Learned estimates of DFT results (not first-principles results).

ML-r2SCAN+rVV10 run on Rb5LiO2Se in P4/mmm finished: effective mass of holes = 2.9 m0